Estimated by a model fitted to DFT

GaAs (F-43m), Cu hopping via vacancies, zinc-blende, on Ga's site, paired with a vacancy of Ga, charge -5 / surrogate r2SCAN / hopping barrier for long-range diffusion 1.9 eV
InGaZnO4 (P2/m), Al on Zn's site next to B on Zn's site, an ordered alloy / ML-predicted HSE06 / fixed-charge binding energy for Al_Zn(+1) + B_Zn(+1) → Al_Zn–B_Zn(+2) -0.21 eV
diamond cubic Si, manganese on the silicon site paired with interstitial sodium / ML-HSE06 / binding energy (attraction positive) for Mn_Si(+1) + Na_i(+1) → Mn_Si–Na_i(+2) -0.03 eV
2H-MoS2 (P63/mmc), Mg_Mo substitutional defect next to an extra N atom between lattice sites / ML-predicted HSE06 / binding energy (attraction positive) for Mg_Mo(-2) + N_i(0) → Mg_Mo–N_i(-2) 1.35 eV
tungstenite (WS2) (P63/mmc), Al_W substitutional defect adjacent to Cl on the S sublattice / estimated HSE06 / binding energy for Al_W(-2) + Cl_S(+1) → Al_W–Cl_S(-1) 1.63 eV
polar orthorhombic HfO2, B(i)(-3) / surrogate r2SCAN / migration barrier 1.39 eV
SiC (F-43m), vacancy-mediated W_Si (V_Si partner) in the +2 charge state, 3C / ML-r2SCAN / migration barrier 5.84 eV
β-Ga2O3, nearest-neighbor pair of a S_O substitution and molybdenum substituting for gallium / ML-estimated HSE06 / binding energy of the pair in charge state +1 -0.03 eV